Learned estimates of DFT results for real and hypothetical materials (not calculations).

At the ML-HSE06 level, Sn<sub>In</sub> in ordered In<sub>0.125</sub>Ga<sub>0.875</sub>As (F-43m) (remark: further charges may be stable) shows a charge-state transition level (0/+) referenced to the VBM of 1.08 eV.
At the ML-r²SCAN with HSE06 band edges level, N<sub>i</sub> in W<sub>3</sub>MgN<sub>6</sub> (R3m) (remark: further charges may be stable) shows a charge-state transition level (0/+) referenced to the VBM of 0.50 eV.